Compound; Space group; System; Theory; Heat of solution from its element [eV]
Zn; I4/mmm; dilute Au solute; ML-DFT (r2SCAN); -0.10
Al; Fm-3m; dilute Ti solute; ML-DFT (r2SCAN); -1.15